{"compound": "CdGaMg4Pb6", "space_group": "P-62m, #189", "system": "Cd_Ga + Ga_Cd antisite pair, charge: 0", "method": "ML-r²SCAN", "energy to exchange two nearby atoms [eV]": -0.07}
{"compound": "Al2Cs2O5", "space_group": "P213, #198", "method": "ML-r2SCAN+rVV10", "electron effective mass [electron masses]": 1.54}
{"compound": "BGeMn2", "space_group": "P63/mmc, #194", "system": "(10-12)-oriented surface", "method": "ML-PBEsol", "surface energy [J/m²]": 2.11}
{"compound": "Ba2Ca2O7Tl2", "space_group": "P-3m1, #164", "method": "ML-r2SCAN+U", "bulk modulus [GPa]": 92}